Estimates from a network trained on simulations (not simulated directly):

Q: What does ML-r²SCAN+U give for Cu2BaHfO4 (P-3m1)?
A: The highest phonon frequency is 791 cm-1.

Q: What does ML-r2SCAN give for MgNi2AgPd4Rh8 (P4/mmm)?
A: The permittivity at 633 nm (ε2) is 23.7.

Task: estimate the ML-r2SCAN result for BaSr2Ni (Cmcm).
Answer: lowest plasmon 6.4 eV

Q: What does ML-r²SCAN+rVV10 give for the K(110)/SiO2(101) (α-cristobalite structure) interface (remark: this method failed a lab check)?
A: The work of adhesion (at most twice the metal's surface energy) is 0.189 J/m².

Task: estimate the ML-r2SCAN result for Nb6IrGa2 (P-62m).
Answer: interband ε2 (5 eV) 12.3

Task: estimate the ML-r²SCAN + spin-orbit coupling result for BaLiI3 (C2/m).
Answer: r2SCAN gap with the coupling 3.76 eV

Q: What does ML-r²SCAN+rVV10 shifted to the HSE06 gap give for Nb3ZnBi2Br3Cl8 (P-1)?
A: The birefringence at long wavelengths is 0.173.

Task: estimate the ML-r2SCAN result for TiSn2 (Fddd).
Answer: rms Fermi velocity 4.59 ×10⁵ m/s

Q: What does ML-r²SCAN+U give for NiCoO3 (R-3c)?
A: The resistivity times mean free path is 28.8 ×10⁻¹⁶ Ω m².

Q: What does ML-HSE06 give for Nb6AlGaO18 (Pnnm)?
A: The birefringence is 0.070.

Q: What does ML-r2SCAN give for Np2SbN (Cmcm)?
A: The hydrostatic bulk modulus is 69 GPa.

Task: estimate the ML-r²SCAN+rVV10 result for Co2HgSiTe4 (I-42m) (T/K = 300).
Answer: lattice thermal diffusivity 1.25 mm²/s

Q: What does ML-r2SCAN give for CsLi2P3O9 (P-1) (T/K = 300)?
A: The four phonon percent of heat carrying phonons scattering is 20.4.

Task: estimate the ML-r2SCAN result for LiSrB3S6 (Cc).
Answer: vibrational free energy (1000 K) -266 meV/atom

Q: What does ML-r²SCAN+U give for ZnF2O4 (I4_1/amd) (T/K = 300)?
A: The heat capacity weighted anharmonic linewidth percent of frequency is 5.63.

Q: What does ML-r²SCAN shifted to the HSE06 gap give for MgCdBi4Te3Se5 (P-1)?
A: The refractive index at 589 nm (along c) is 5.41.

Task: estimate the ML-r²SCAN+rVV10 result for La2Y3ScTe6 (C2/m).
Answer: reflectance (650 nm) 36.7 %

Q: What does ML-r2SCAN give for HfMoCSe (P-6m2)?
A: The reflectance (650 nm) is 49.3 %.

Task: estimate the ML-r²SCAN+rVV10 result for the orthorhombic CrB(010)/rhombohedral Ge4As2Te7(0001) interface.
Answer: interface dipole -0.12 eV

Q: What does ML-r2SCAN give for Nb3GaP (Cmmm)?
A: The least unscreened plasma energy over polarisations is 3.21 eV.

Task: estimate the ML-r2SCAN result for Ba3TiNb4O15 (P4bm).
Answer: electron mass (in the ab plane) 1.16 m_e

Task: estimate the ML-r²SCAN+U result for BaFeV(P2O7)2 (P1).
Answer: Curie Weiss temperature -11 K

Q: What does ML-r²SCAN+U give for FeRh2O4 (Fd-3m)?
A: The Debye temperature is 422 K.

Q: What does ML-r²SCAN+rVV10 give for C10Ag8CoN6O4S2 (P-1)?
A: The elastic constant (C44) is 8.4 GPa.